A fitted model's guesses (not simulated directly).

ML-r2SCAN run on Pr3SmCr4Ge12 in F-43m, cubic finished: bulk modulus = 81 GPa
ML-r2SCAN run on CoSn4 in P4/mmm finished: bulk modulus = 72 GPa
ML-r2SCAN+U run on Rb3La2Mn4Co4O18 in P21/c, monoclinic finished: bulk modulus = 133 GPa
ML-PBEsol run on La4Ni6Ir3Pt2 in C2/m, monoclinic finished: bulk modulus = 150 GPa